Estimated by a model fitted to DFT

Calculations on Ge on In's site next to interstitial C in bixbyite In2O3 (space group Ia-3) with ML-estimated HSE06 yield a stabilization energy of the pair in Ge_In(+1) + C_i(+2) → Ge_In–C_i(+3) of 0.24 eV.
With ML-predicted HSE06, we obtain for Sr occupying one Hf site and the Si_O substitutional defect on neighbouring sites in m-HfO2 a complex binding energy for total charge -2 of 0.75 eV.
Calculations on Pd on Si's site next to interstitial C in diamond cubic Si (space group Fd-3m) with surrogate HSE06 yield a stabilization energy of the pair in Pd_Si(+1) + C_i(0) → Pd_Si–C_i(+1) of 1.42 eV.
Calculations on a Hf substitutional on Si complexed with an interstitial vanadium atom in α-quartz SiO₂ with ML-predicted HSE06 yield an E_bind (Hf_Si[0] + vanadiumᵢ[2+] ⇌ (Hf_Si-vanadiumᵢ)[2+], isolated defects minus complex) of 0.23 eV.
With estimated HSE06, we obtain for the Si-on-O substitution paired with Zn at a site normally held by Al at nearest-neighbour distance in θ-Al2O3 a pair binding energy for a Fermi level at the valence band's top of 3.47 eV.
Calculations on a complex of vanadium at an interstitial site and Mn at an interstitial site in cubic diamond (C) with ML-predicted hybrid DFT (HSE06) yield a binding energy of the complex (isolated defects minus complex) for Mn_{i}[1+] + vanadium_{i}[0] → (Mn_{i}-vanadium_{i})[1+] of 3.07 eV.
With surrogate HSE06, we obtain for carbon on the hafnium site paired with tungsten on the hafnium site in HfZrO4 (space group Pc) (an ordered alloy) a binding energy for all-neutral constituents of 0.51 eV.
With ML-estimated HSE, we obtain for an Al monovacancy neighboring a vanadium interstitial defect in wurtzite aluminum nitride (space group P63mc, No. 186) a pairing energy (isolated defects minus complex) for (V_Al-vanadium_i)^-2 formed from V_Al^-3 + vanadium_i^+1 of 3.85 eV.
Calculations on a complex of As at a Ga site and C substituting for Ga in wurtzite GaN with surrogate HSE06 yield a neutral complex dissociation energy of 1.33 eV.
Calculations on the 1NN complex of Ag at a site normally held by C with Sc at a site normally held by Si in 4H-SiC (space group P63mc) with surrogate HSE06 yield an association energy for Ag_C(+1) + Sc_Si(-1) → Ag_C–Sc_Si(0) of 1.42 eV.
Calculations on a nearest-neighbor pair of the yttrium vacancy and tin at an yttrium site in bixbyite Y2O3 with ML-HSE06 yield a binding energy for Sn_Y(+1) + v_Y(0) → Sn_Y–v_Y(+1) of 0.75 eV.
With ML-HSE06, we obtain for the Cu_Ga-V_P complex in zinc-blende GaP a binding energy in the neutral charge state of 2.52 eV.
With ML-predicted HSE06, we obtain for N on the O sublattice directly beside one Ge atom in place of a host Zn atom in zincite (ZnO) a binding energy (Fermi level at the valence band's top) of -0.97 eV.